Within ML-r2SCAN, Nb5Ir6Pd3RuRh3 [I4/mmm] is found to have a mean imaginary part of the interband dielectric function from 800 to 2500 nm of 51.2.

Sc$_{5}$Fe [P2/c] was studied in ML-r2SCAN, where its mean imaginary part of the interband dielectric function from 800 to 2500 nm equals 32.7.